Machine-learning estimates, not calculations

Q: What does surrogate HSE06 give for the nearest-neighbour pair of the K interstitial and a single Nb atom replacing Ge in α-quartz GeO2?
A: The neutral binding energy is 1.75 eV.

Q: What does surrogate HSE06 give for the Sn_Ga-N_i complex in wurtzite GaN?
A: The pair binding energy (Sn_Ga(+1) + N_i(0) → Sn_Ga–N_i(+1)) is -0.13 eV.

Q: What does estimated HSE06 give for Sb occupying one In site paired with Be at a site normally held by In at nearest-neighbour distance in zinc-blende InP?
A: The binding energy (positive if they attract) (Be_In(-1) + Sb_In(+1) → Be_In–Sb_In(0)) is 0.34 eV.

Q: What does ML-predicted HSE06 give for a Cd_Zn substitution beside a Be_Zn substitution in cubic ZnS?
A: The complex binding energy for total charge 0 is 0.13 eV.

Task: estimate the ML-predicted HSE06 result for Re on the Ga site paired with Sb replacing a Ga atom in β-Ga2O3.
Answer: complex binding energy, Re_Ga(+1) + Sb_Ga(+2) → Re_Ga–Sb_Ga(+3) -0.64 eV

Q: What does estimated HSE06 give for the nearest-neighbour pair of Sn on the Sc sublattice and the Sc vacancy in cubic Sc2O3?
A: The equilibrium binding energy at mid-gap is 0.87 eV.

Task: estimate the surrogate HSE06 result for a Li_Zr substitution paired with a sodium atom occupying a zirconium site in Hf0.5Zr0.5O2 in hafnia's polar orthorhombic form, with Hf and Zr in alternate (001) planes.
Answer: binding energy (positive if they attract) (Li_Zr(-3) + Na_Zr(-3) → Li_Zr–Na_Zr(-6)) -1.12 eV

Q: What does estimated HSE06 give for O on C's site next to interstitial Cl in 4H-SiC?
A: The binding energy (positive if they attract) (Fermi level at the valence band's top) is -0.64 eV.

Q: What does ML-HSE06 give for the Li_Ga substitutional defect and one Zn atom in place of a host Ga atom side by side in zinc-blende GaSb?
A: The binding energy (positive if they attract) (Li_Ga(-2) + Zn_Ga(-1) + 2 h⁺ → Li_Ga–Zn_Ga(-1)) is -0.08 eV.

Task: estimate the surrogate HSE06 result for a nearest-neighbor pair of Zn substituting for C and O replacing a C atom in diamond.
Answer: binding energy (positive if they attract) (O_C(0) + Zn_C(-1) → O_C–Zn_C(-1)) 5.29 eV

Task: estimate the ML-predicted HSE06 result for the Ga_Ge-Mg_Ge complex in diamond-cubic Ge (Fd-3m).
Answer: binding energy evaluated at mid-gap -0.73 eV

Task: estimate the estimated HSE06 result for a single P vacancy directly beside substitutional W on the Ga site in 3C-GaP.
Answer: complex binding energy with E_F at mid-gap 1.62 eV

Q: What does surrogate HSE06 give for Sc substituting for Ga paired with a Sn atom occupying a Zn site in crystalline InGaZnO4, with Ga and Zn ordered in rows?
A: The stabilization energy of the pair in Sc_Ga(0) + Sn_Zn(+2) → Sc_Ga–Sn_Zn(+2) is 0.05 eV.

Q: What does ML-predicted HSE06 give for the Sr_Si-Te_O pair in alpha-quartz SiO2?
A: The binding energy (positive if they attract) (Fermi level at the valence band's top) is 5.32 eV.

Q: What does ML-HSE06 give for a complex of substitutional Fe on the Hf site and substitutional Sc on the Hf site at nearest-neighbour separation in monoclinic HfO2 (P21/c)?
A: The complex binding energy with E_F at the host's own trapped hole's level is 0.17 eV.

Task: estimate the ML-HSE06 result for substitutional Cl on the N sublattice next to Sn at a B site in bulk hexagonal BN.
Answer: binding energy (positive if they attract) (Cl_N(+2) + Sn_B(+1) → Cl_N–Sn_B(+3)) -1.48 eV

Task: estimate the ML-predicted HSE06 result for the first-neighbour pair formed by a single In vacancy and the C_In substitutional defect in bixbyite In2O3.
Answer: binding energy (positive if they attract) (between neutral defects) 2.11 eV

Task: estimate the ML-HSE06 result for a single P atom replacing Si immediately neighbouring Ca on the Si sublattice in β-Si3N4.
Answer: complex binding energy with E_F at the conduction band's bottom -1.76 eV

Q: What does ML-predicted HSE06 give for Zr on Sn's site next to a vacancy of Sn in rutile SnO2 (P42/mnm)?
A: The defect-pair binding energy for Zr_Sn(0) + v_Sn(-1) → Zr_Sn–v_Sn(-1) is 1.21 eV.

Q: What does surrogate HSE06 give for a nearest-neighbor pair of a N interstitial and substitutional S on the O sublattice in hexagonal La2O3?
A: The energy lowering upon pairing, S_O(+4) + N_i(+3) → S_O–N_i(+7) is -0.4 eV.

Q: What does estimated HSE06 give for the Cd vacancy paired with a Fe_i interstitial in zinc-blende CdTe (F-43m)?
A: The binding energy of the +1 complex is 0.97 eV.

Q: What does ML-predicted HSE06 give for the Al_W-Cl_i pair in 2H-WSe2?
A: The binding energy (positive if they attract) (Al_W(-2) + Cl_i(+1) → Al_W–Cl_i(-1)) is 1.56 eV.

Task: estimate the estimated HSE06 result for interstitial Cr beside Ti on the Al site in wurtzite AlN.
Answer: neutral binding energy 1.04 eV

Q: What does ML-predicted HSE06 give for a nearest-neighbor pair of substitutional Ge on the Al sublattice and substitutional Cd on the Al sublattice in alpha-Al2O3?
A: The energy released by the reaction Cd_Al(0) + Ge_Al(+1) → Cd_Al–Ge_Al(+1) is 0.14 eV.